A fitted model's guesses for real and hypothetical materials (not calculations):

Calculations on the trigonal PtSe2(0001)/fluorite-type HgF2(100) contact with ML-r2SCAN+rVV10 with HSE06 band edges (remark: this method failed a lab check) yield an electron Schottky barrier of 0.10 eV.